{"formula": "Ca5 In4 Sn1", "sg": "P4/mmm", "xc": "ML-r2SCAN", "formation energy per atom [eV atom⁻¹]": -0.59}
{"formula": "Ag2 Cd1 Si1 Te4", "sg": "I-42m", "case": "at 300 K", "xc": "ML-r2SCAN+rVV10", "lattice thermal conductivity without isotope scattering [W m-1 K-1]": 0.81}
{"formula": "Ag1 Ga5 Zn1", "sg": "C2/c", "xc": "ML-r2SCAN", "formation energy per atom [eV atom⁻¹]": 0.11}
{"formula": "YAlO3(001)–NiAl(110) interface", "xc": "ML-r2SCAN+rVV10", "remark": "this method failed a lab check", "separation work [J m-2]": 1.48}
{"formula": "Hf4 Se3(110) surface", "sg": "I4/mmm", "xc": "ML-PBEsol", "surface energy per unit area [J m-2]": 0.88}
{"formula": "Ca2 Cd3 Se5", "sg": "I-4m2", "xc": "ML-r2SCAN+rVV10", "isotope-pure κ_ph at room temperature, averaged over directions (BTE, r2SCAN) [W m-1 K-1]": 2.03}
{"formula": "WNi4 on ZnTe(110)", "xc": "ML-r2SCAN", "interfacial energy γ [J m-2]": 1.28}
{"formula": "interface of Zn0.625Cd0.375S0.625Se0.3125Te0.0625 with Hg0.5Zn0.5S0.3125Se0.6875 on a (001) InP substrate", "xc": "ML-HSE06 with spin–orbit coupling", "remark": "this method failed a lab check", "electron barrier from the first layer into the second layer [eV]": -0.79}